Machine-learning estimates, not calculations

Compound	Functional	Remark	Work of separation [J/m²]
Re(0001) on AlN(10−10) (wurtzite structure)	surrogate r²SCAN+rVV10	this method failed its lab check	2.82
cubic PdCu₃(110)/cubic Nb₃Sn(110) interface	surrogate r²SCAN+rVV10	-	4.4
C2/m CoGe(110) on P42/mnm TaO2(110)	surrogate r²SCAN+rVV10	-	1.73
P63/mmc Cd(0001) on Pnma TiSi(110)	surrogate r²SCAN+rVV10	-	1.45
cubic BaZrO₃(100)/orthorhombic LaAsTe(101) interface	surrogate r²SCAN+rVV10	-	1.11
hexagonal Zr₅Ge₃(101̄0)/cubic Ca(110) interface	surrogate r²SCAN+rVV10	-	1.76
cubic HfW₂(100)/body-centered cubic Na(100) interface	surrogate r²SCAN+rVV10	-	1.63
rhombohedral MgPSe₃(0001)/rhombohedral CsICl₂(011̄2) interface	surrogate r²SCAN+rVV10	-	0.16
Pm-3n Nb3Pt(100) on P21/c Pd7Se2(10-1)	surrogate r²SCAN+rVV10	-	4.22
P63/mmc Pt2B(10-10) on P63/mmc NbSe2(0001)	surrogate r²SCAN+rVV10	-	1.24
face-centered cubic Au(110)/rhombohedral NaInS₂(101̄4) interface	surrogate r²SCAN+rVV10	this method failed a lab check: work of separation	0.97
C15 PrPt₂(110)/L12 TmIn₃(110) interface	surrogate r²SCAN+rVV10	-	2.84